Estimates, from a fitted model

Columns: ML-estimated refractive index; ML-estimated band-gap energy [eV]
Nb$_{0.8}$Ta$_{0.2}$O$_{0.89}$N [No. 14] is 3.06 2.05
Ba$_{3}$Al$_{2}$H$_{12}$O$_{12}$ [No. 230] is 1.63 5.76
K$_{3}$MgF$_{6}$ is 1.35 4.94
SrYb$_{2}$CoO$_{5}$ is 2.10 2.92
SrAlSiO$_{4}$(OH) is 1.69 7.23
SrMg(TeO$_{3}$)$_{2}$ is 1.89 3.91
Li$_{2}$TeS$_{6}$H$_{4}$ is 2.14 2.53
Na$_{3}$Li$_{3}$Fe$_{2}$H$_{12}$ is 1.83 2.45
NaCrTc2O6 is 2.59 1.09
Cs2Mg2Cr3S12 is 2.35 1.56
Tl$_{2}$MnS$_{2}$O$_{14}$H$_{12}$ [No. 14] is 1.61 3.97
CsBiTiO$_{4}$ is 2.01 3.34
Sc$_{4}$SnSe$_{4}$ is 3.26 0.58
Cd0.03I2Pb0.97 is 2.85 2.49
Ag$_{2}$SrSiO$_{4}$ is 1.96 2.54
CdAl$_{1.75}$Ga$_{0.25}$S$_{4}$ is 2.19 3.82
Tl$_{6}$Te$_{10}$Pb is 4.47 0.46
rubidium tellurate (Rb$_{2}$TeO$_{4}$) [No. 62] is 1.60 3.69
Li$_{2}$SnCl$_{6}$ [No. 225] is 1.73 4.37
Ba$_{3}$MoSe$_{5}$Br$_{2}$ [No. 63] is 2.41 1.62
K$_{1.92}$Cs$_{0.08}$Se [No. 225] is 1.83 1.96
Tm$_{0.25}$Dy$_{0.75}$TaO$_{4}$ [No. 13] is 2.08 4.91
Na$_{3}$VCNiO$_{7}$ is 1.75 2.71
Na$_{0.01}$K$_{0.99}$GdMo$_{2}$O$_{8}$ is 1.90 3.91
K3SnCl7 is 1.60 3.98
Rh$_{2}$TeO$_{6}$ [No. 136] is 2.59 1.50
Sc$_{2}$CdO$_{4}$ is 2.00 4.60
BaMg(SiO$_{3}$)$_{2}$ is 1.67 6.88
Na2P1.95As0.05PdO7 is 1.65 2.46
Na$_{1.8}$K$_{0.2}$ZrSiO$_{5}$ is 1.69 5.61
KTiGaO$_{4}$ is 1.73 4.55
SrHo$_{2}$ZnO$_{5}$ is 2.00 4.75